Machine-learning estimates, not calculations

cubic MgAu (110) with an orthorhombic Y4C5 (110) overlayer / ML-r2SCAN+rVV10 / work of separation W_sep 1.61 J/m²